Predictions of a model fitted to DFT for possibly hypothetical materials (not simulated directly):

Formula & Space group & Case & Method & Remark & Result \\
\hline
K₃NaBe₂F₈ (potassium sodium beryllium fluoride) & P3̄m1, no. 164 & - & ML-DFT-r2SCAN & - & ε∞ 1.90 \\
β-ScGaO₃/β-Al₀.₂₅In₀.₅Ga₁.₂₅O₃ interface on a (001) β-AlIn₀.₂₅Ga₀.₇₅O₃ substrate & - & - & an ML model of a dielectric-dependent hybrid + SOC & this method failed a lab check & valence-band edge of β-ScGaO₃ above that of β-Al₀.₂₅In₀.₅Ga₁.₂₅O₃ -0.20 eV \\
AlNi₁₄As₂P₃ & P1̄, no. 2 & - & ML-DFT-r2SCAN & - & formation energy from the elements -0.37 eV per atom \\
PtRhP (platinum rhodium phosphide) & P4/nmm, no. 129 & neutral Rh vacancy, Rh-rich & ML-DFT-r2SCAN & - & formation enthalpy 1.19 eV \\
Nb3Be3N & Fd-3m & Nb and Be on each other's sites, charge: 0 & ML-DFT-r2SCAN & - & site-exchange energy for two neighboring atoms 3.68 eV \\
Al₀.₅₆₂₅Ga₀.₄₃₇₅P₀.₆₈₇₅Sb₀.₃₁₂₅/In₀.₁₈₇₅Al₀.₆₂₅Ga₀.₁₈₇₅P interface on a (001) Si substrate & - & - & ML-HSE06 + SOC & this method failed a lab check & conduction-band edge of In₀.₁₈₇₅Al₀.₆₂₅Ga₀.₁₈₇₅P above that of Al₀.₅₆₂₅Ga₀.₄₃₇₅P₀.₆₈₇₅Sb₀.₃₁₂₅ -0.06 eV \\
intermetallic MgPtCdGa & P3̄m1, no. 164 & - & ML-DFT-r2SCAN & - & bulk modulus 98 GPa \\
In₀.₅Ga₀.₅P/Al₀.₉₃₇₅Ga₀.₀₆₂₅As₀.₈₁₂₅Sb₀.₁₈₇₅ interface on a (001) GaAs substrate & - & - & ML-HSE06 + SOC & this method failed a lab check & conduction-band edge of Al₀.₉₃₇₅Ga₀.₀₆₂₅As₀.₈₁₂₅Sb₀.₁₈₇₅ above that of In₀.₅Ga₀.₅P -0.07 eV \\